| compound | symmetry | functional | remark | result |
|---|---|---|---|---|
| Cmcm NiB(010) on P-6m2 MoC(10-10) | - | ML-r2SCAN+rVV10 | this method failed a lab check | work of interfacial separation 3.37 J/m2 |
| CaHPO4 | P1 | ML-r²SCAN | - | bulk modulus K 76 GPa |
| Hf2TiNi9 | P4/mmm | ML-r²SCAN | - | shear modulus 101 GPa |
| lanthanum nickel antimonide La4NiSb5 | P21/c, monoclinic | ML-r2SCAN+rVV10 | - | predicted bandgap energy 0.00 eV |
| cesium silver copper fluoride Cs3AgCuF5 | P-1, triclinic | ML-HSE06 | - | predicted bandgap energy 3.43 eV |
| NaRh(SO4)2 | C2/m, monoclinic | ML-r2SCAN+rVV10 | - | conduction-band effective mass 1.99 m_0 |
| Lu2Ag5 intermetallic | Pmc21, orthorhombic | ML-r²SCAN | - | enthalpy of formation -0.23 eV atom⁻¹ |
| Fe2ScSbS5(1 0 -2) surface | P21/m, monoclinic | ML-r²SCAN | - | surface energy 0.29 J/m2 |